Crystal  Space group  Functional  Remark  Result
Sr2NiPdO6  Fm-3m  ML-r²SCAN+U  -  predicted bandgap 0.0 eV
crystalline Hf3TiC4 gate on HfO2, with 4.5 O/nm² at the interface  -  ML-DFT (r2SCAN)  a learned potential made the glass; this method failed a lab check  EWF 3.5 eV